Nb2ZnN in #160 / ML-r2SCAN / absorption cross section per unit volume of a small sphere in water from 700 to 1350 nm 4.3 μm²/μm³
Y3Mg2BiAu8 in #166 / ML-r2SCAN / absorption cross section per unit volume of a small sphere in water from 700 to 1350 nm 4.4 μm²/μm³
Ba4SrIr in #15 / ML-r2SCAN / absorption cross section per unit volume of a small sphere in water from 700 to 1350 nm 9 μm²/μm³
HoMn2 in #74 / ML-r2SCAN / absorption cross section per unit volume of a small sphere in water from 700 to 1350 nm 5.5 μm²/μm³